# Output of a DFT surrogate for known or invented materials (not simulated directly)

crystal	method	me* [m_e]
tetragonal TmAgTe2	ML-r²SCAN+rVV10	0.5